Machine-learning estimates for possibly hypothetical materials:

BaHg3Se4 (P-43m), Se_i; ML-r²SCAN+rVV10 with HSE06 band edges (remark: further charges may be stable); (+/0) CTL above the VBM: 0.4 eV
Ti3MgC2N2 (P4/mmm); ML-r²SCAN, quasi-harmonic to first order; r2SCAN-calculated average linear thermal expansivity at room temperature: 8 ×10⁻⁶ K⁻¹